Estimates from a network trained on simulations (not simulated directly):

At the ML-HSE06 level, barium orthotitanate (Ba2TiO4) (Fmm2) shows an estimated Eg of 3.86 eV.
According to ML-r2SCAN+rVV10 with HSE06 band edges, Pm-3m PrMg(100) on Pm-3m LuAlO3(110) (remark: this method failed a lab check; 4f levels left out) has a Schottky barrier Φn of 1.31 eV.
According to ML-r2SCAN on a learned potential's paths, O hopping between interstitial positions in epsilon-titanium monoxide (path: the easiest) has a migration energy ΔEm of 2.40 eV.
According to ML-HSE06, a Cl_O center in Te2O3F2 (P-1) (remark: further charges may be stable) has a transition level ε(+1/0) measured from the VBM of 3.31 eV.
At the ML-HSE06 level, Li4Ge2O[B4O8(OH)]2 (Pmm2) shows an estimated Eg of 6.32 eV.
According to an ML model of a dielectric-dependent hybrid with spin–orbit coupling, SrSn0.25Ti0.75O3/AgTaO3 on CaSnO3(001) (remark: this method failed a lab check) has a conduction band discontinuity ΔEc (positive if higher in AgTaO3) of 0.08 eV.
At the ML-r2SCAN+rVV10 level, bilayer TlGaS3 (remark: this method failed a lab check) shows a work of adhesion of 0.290 J m⁻².
At the ML-r²SCAN level, Ca2MgNi3As4 (P-4m2) shows a plasma frequency of 3.42 eV.
According to ML-r2SCAN+rVV10, PdGe(101) [Pnma]/PbS(110) [Fm-3m] (remark: this method failed a lab check) has an interfacial work of separation of 1.07 J m⁻².
According to ML-r2SCAN with HSE06's shift, melt-quenched amorphous Se-Sb-S (22 at.% Sb and 21 at.% S, balance Se) (remark: a learned potential made the glass; this method failed a lab check) has an estimated band gap energy by the Tauc method of 1.32 eV.
At the ML-r2SCAN+rVV10 with HSE06 band edges level, W(110) [Im-3m] deposited on SnO2(100) [P4_2/mnm] (remark: this method failed a lab check) shows a Schottky barrier Φn of -0.47 eV.
According to ML-r²SCAN, LaCuTeS (P2_1/c) (remark: without LO-TO splitting) has a highest Γ-point phonon frequency of 282 cm^-1.
According to an ML model of a dielectric-dependent hybrid with spin–orbit coupling, the LaxY1−xGaO3 (x = 0.5)/SrGeO3 interface (substrate: SrTiO3(001)) (remark: this method failed a lab check) has a valence band discontinuity ΔEv (positive if higher in La0.5Y0.5GaO3) of -0.21 eV.
According to ML-r²SCAN, amorphous SiO2/HfO2 with a mixed-oxide dipole layer (75% V, 25% Mo) (remark: a learned potential made the glass; this method failed a lab check; the HfO2 is largely crystalline) has a Vth change of -0.239 V.
According to ML-r2SCAN+rVV10, the TlSnSe2 (111) surface (I4/mcm) has a surface energy per unit area of 0.30 J m⁻².
According to ML-r²SCAN, Li2GeO3 (C2/m) has an average linear thermal expansion coefficient at room temperature of 17.6 ppm/K.